Q: What does ML-r²SCAN+rVV10 with HSE06 band edges give for AgBr(100)/LaYO3(100), coincidence cell 2?
A: The valence offset (film less substrate) is 0.80 eV.

Q: What does ML-r²SCAN+rVV10 with HSE06 band edges give for CsS(011)/Sr2NBr(0001), coincidence cell 2?
A: The valence offset (film less substrate) is 1.57 eV.

Task: estimate the ML-r²SCAN+rVV10 with HSE06 band edges result for Nb2O5(100)/Ta3N5(001).
Answer: valence offset (film less substrate) -2.28 eV

Task: estimate the ML-r²SCAN+rVV10 with HSE06 band edges result for Cmce Bi2TeO6(010) on Fd-3m Si(110).
Answer: valence offset (film less substrate) -1.93 eV

Task: estimate the ML-r²SCAN+rVV10 with HSE06 band edges result for SrGd2O4(001)/cubic SrSnO3(110) (remark: 4f levels left out).
Answer: valence offset (film less substrate) 0.88 eV

Task: estimate the ML-r²SCAN+rVV10 with HSE06 band edges result for BaF2(110)/CuInSe2(110).
Answer: valence offset (film less substrate) -4.75 eV

Task: estimate the ML-r²SCAN+rVV10 with HSE06 band edges result for GaSb(110)/ScAlO3(100).
Answer: valence offset (film less substrate) 3.96 eV

Task: estimate the ML-r²SCAN+rVV10 with HSE06 band edges result for ZnRh2O4(110)/ScAlN2(100) [wurtzite (11-20)].
Answer: valence offset (film less substrate) -0.15 eV

Q: What does ML-r²SCAN+rVV10 with HSE06 band edges give for GaP(110)/MnF2(100)?
A: The valence offset (film less substrate) is 1.75 eV.

Task: estimate the ML-r²SCAN+rVV10 with HSE06 band edges result for BaMg2P2(0001)/InP(100), coincidence cell 2.
Answer: valence offset (film less substrate) -0.26 eV

Task: estimate the ML-r²SCAN+rVV10 with HSE06 band edges result for CaZnF4(112)/Si2N2O(100).
Answer: valence offset (film less substrate) -2.52 eV

Task: estimate the ML-r²SCAN+rVV10 with HSE06 band edges result for La4Ti3O12(10-14)/ZnGa2O4(100).
Answer: valence offset (film less substrate) 0.76 eV